formula	space group	method	imaginary dielectric function ε$_{2}$ (interband only) at 3 eV
Y$_{5}$AgS$_{4}$	C2/m	ML-r²SCAN	3.76